Estimates, from a fitted model

# ML-estimated refractive index n; ML-estimated bulk modulus [GPa]
(SiH4)2PdCl4 is 1.70 9.1
BaMn5S6O24 is 1.62 56
Al2Ni3Ge6O18 is 1.81 146
Rb2NaNdB2O6 is 1.67 63
Fe1.05Mn0.01C0.8832Ti0.0768H6O6 is 1.64 41.3
Ca0.7Gd1.3CoO4 is 2.22 148
MnZn3H4Se is 2.31 39.6
K2Co2(SeO4)3 is 1.68 37.2
Si2P2O is 2.58 45.9
Na2NiMo2O12H8 is 1.71 34.9
NH4ZnBAs2O8 is 1.68 35.6
CsAlBP2H3O10 is 1.57 44.8
Ag1.94K0.06PtBr6 is 2.55 20.7
CoGeSe3 (No. 14) is 3.24 34.4
AlSiPO6 is 1.56 72
H1.96F0.04 is 1.19 1.04